Machine-learning estimates for possibly hypothetical materials

With ML-DD-RSH-CAM, we obtain for an As-for-S substitution (As_S) in Fe₃RuS₈ (iron ruthenium sulfide) (space group P2/m, No. 10) (remark: further charges may be stable) a transition level above valence band (0/-1) of 0.39 eV.
With ML-DFT-HSE06, we obtain for B on N's site in ScB7N8 (space group Cm) (remark: further charges may be stable) a transition level above valence band (0/-1) of 2.71 eV.
With ML-DFT-HSE06, we obtain for a Ni-for-Zn substitution (Ni_Zn) in Ba₂ZnO₃ (barium zinc oxide) (space group C2/c, No. 15) (remark: further charges may be stable) a transition level above valence band (0/-1) of 3.33 eV.
Calculations on Mn on Ga's site in Ga8As7P (space group F-43m) with ML-r2SCAN with HSE06 band edges (remark: further charges may be stable) yield a transition level above valence band (0/-1) of 0.23 eV.
With ML-DFT-HSE06, we obtain for a N-for-O substitution (N_O) in BaZn₂(AsO₄)₂ (space group P2₁/c, No. 14) (remark: further charges may be stable) a transition level above valence band (0/-1) of 2.88 eV.
Calculations on Fe on Nb's site in Nb2Pt3S8 (space group Cm) with ML-r2SCAN with HSE06 band edges (remark: further charges may be stable) yield a transition level above valence band (0/-1) of 0.69 eV.
Calculations on Li on Ca's site in CaSiO3 (space group P-1) with ML-DFT-HSE06 (remark: further charges may be stable) yield a transition level above valence band (0/-1) of 0.95 eV.
Calculations on a Mg-for-Gd substitution (Mg_Gd) in GdNbO₄ (gadolinium niobium oxide) (space group P2/c, No. 13) with ML-r2SCAN with HSE06 band edges (remark: further charges may be stable) yield a transition level above valence band (0/-1) of 0.85 eV.
Calculations on C on Sb's site in TbPtSb (space group F-43m) with ML-DFT-HSE06 (remark: further charges may be stable; 4f levels left out) yield a transition level above valence band (0/-1) of 0.02 eV.
Calculations on a Nb-for-Te substitution (Nb_Te) in Te₂O₃F₂ (space group P1̄, No. 2) with ML-DFT-HSE06 (remark: further charges may be stable) yield a transition level above valence band (0/-1) of 3.57 eV.
Calculations on an O vacancy (V_O) in BaTa₂O₆ (barium tantalum oxide) (space group P3̄1m, No. 162) with ML-DD-RSH-CAM (remark: further charges may be stable) yield a transition level above valence band (0/-1) of 6.49 eV.
With ML-r2SCAN+rVV10 with HSE06 band edges, we obtain for a Ni-for-Zn substitution (Ni_Zn) in Zn₆SnGeSe₈ (space group P3̄m1, No. 164) (remark: further charges may be stable) a transition level above valence band (0/-1) of 0.65 eV.
Calculations on N on O's site in Cs3Y(PO4)2 (space group P21) with ML-r2SCAN with HSE06 band edges (remark: further charges may be stable) yield a transition level above valence band (0/-1) of 2.93 eV.
Calculations on an O vacancy (V_O) in Hf₃TiO₈ (hafnium titanium oxide) (space group I4̄2m, No. 121) with ML-r2SCAN with HSE06 band edges (remark: further charges may be stable) yield a transition level above valence band (0/-1) of 4.41 eV.
With ML-DD-RSH-CAM, we obtain for a N vacancy (V_N) in Mg₃WN₄ (magnesium tungsten nitride) (space group Pmn2₁, No. 31) (remark: further charges may be stable) a transition level above valence band (0/-1) of 4.45 eV.
Calculations on an Al-for-Sn substitution (Al_Sn) in BaSnF₆ (barium tin fluoride) (space group R3̄, No. 148) with ML-r2SCAN with HSE06 band edges (remark: further charges may be stable) yield a transition level above valence band (0/-1) of 3.20 eV.
Calculations on a W-for-Ta substitution (W_Ta) in argyrodite-type Ag₇TaS₆ (space group Pc, No. 7) with ML-DD-RSH-CAM (remark: further charges may be stable) yield a transition level above valence band (0/-1) of 1.81 eV.
Calculations on C on Se's site in SiSe2 (space group I-42d) with ML-DFT-HSE06 (remark: further charges may be stable) yield a transition level above valence band (0/-1) of 1.09 eV.
Calculations on H vacancy in RbCa(N3)3·H2O (space group P-1) with ML-DFT-HSE06 (remark: further charges may be stable) yield a transition level above valence band (0/-1) of 1.91 eV.
With ML-DD-RSH-CAM, we obtain for Cs on the Te site (Cs_Te) in CsNdTeSe (space group R3m, No. 160) (remark: further charges may be stable; 4f levels left out) a transition level above valence band (0/-1) of 2.10 eV.
With ML-r2SCAN with HSE06 band edges, we obtain for an Al-for-Ge substitution (Al_Ge) in Be₂GeSiAs₄ (space group I4̄, No. 82) (remark: further charges may be stable) a transition level above valence band (0/-1) of 0.03 eV.
With ML-r2SCAN+rVV10 with HSE06 band edges, we obtain for a Li-for-Cd substitution (Li_Cd) in chalcopyrite CdSiSb₂ (remark: further charges may be stable) a transition level above valence band (0/-1) of 0.01 eV.
With ML-r2SCAN with HSE06 band edges, we obtain for a Ni-for-In substitution (Ni_In) in CuInSe₂ (copper indium selenide) (space group I4̄2d, No. 122) (remark: further charges may be stable) a transition level above valence band (0/-1) of 0.40 eV.
Calculations on interstitial O (Oᵢ) in K₃HfPaTa₂Ge₂O₁₅ (space group P3̄m1, No. 164) with ML-DFT-HSE06 (remark: further charges may be stable) yield a transition level above valence band (0/-1) of 2.48 eV.
Calculations on a Li-for-Mg substitution (Li_Mg) in Mg₂InSbN₄ (space group Pmn2₁, No. 31) with ML-DFT-HSE06 (remark: further charges may be stable) yield a transition level above valence band (0/-1) of 0.76 eV.
Calculations on a substitutional B impurity (B_Si) in Si (space group P6₃/mmc, No. 194) with ML-DFT-HSE06 (remark: further charges may be stable) yield a transition level above valence band (0/-1) of 0.04 eV.
Calculations on N on O's site in BaO (space group Fm-3m) with ML-DFT-HSE06 (remark: further charges may be stable) yield a transition level above valence band (0/-1) of 2.19 eV.
Calculations on Li on Mg's site in MgZnSe2 (space group I-42d) with ML-DFT-HSE06 (remark: further charges may be stable) yield a transition level above valence band (0/-1) of 0.42 eV.
With ML-r2SCAN with HSE06 band edges, we obtain for interstitial Ta (Taᵢ) in RhTaO₄ (rhodium tantalum oxide) (space group I4₁md, No. 109) (remark: further charges may be stable) a transition level above valence band (0/-1) of 2.44 eV.
With ML-DFT-HSE06, we obtain for Li on Ca's site in CaV2O6 (space group C2/m) (remark: further charges may be stable) a transition level above valence band (0/-1) of 0.89 eV.
With ML-r2SCAN with HSE06 band edges, we obtain for a Ta vacancy (V_Ta) in YTaO₄ (yttrium tantalum oxide) (space group P4/mmm, No. 123) (remark: further charges may be stable) a transition level above valence band (0/-1) of 1.32 eV.
With ML-DFT-HSE06, we obtain for N on S's site in Ba2BiInS5 (space group Cmc21) (remark: further charges may be stable) a transition level above valence band (0/-1) of 0.53 eV.